Estimates, from a fitted model

# ML-estimated band gap [eV]
Ca3Mn3Ga6S18B2, 2.87
Au0.5Ge0.85Mn0.15Pb1.75S4, 1.55
PbS0.8Se0.2, 0.36
BeCd3S4, 2.98
BeMo3O7, 0.89
H8C2SeN4Cl2O2, 4.19
KSb3F16, 6.48
Sr(BiO2)2, 3.06
Hg3As0.7BrP0.3O4, 2.81
HTeF, 2.73
ZnSe0.3O0.7, 2.38
TlAsSeO, 1.66
Ni0.2Ru0.8S2, 0.79
La2S4O11, 5.71
Si4In2TeO10, 3.67
NaYb(GeO3)2, 3.92
Sb3CrO6, 2.32
La9.2Ce0.8Se19, 0.98
Fe(NGeS)2, 2.01
Li2NiSiO4, 4.60
Cs1.5Rb0.5ZrCl6, 4.67
Ca1.94Mg0.06BN2Cl, 4.48
AgAl3S5, 3.50
YB(PO4)2, 8.44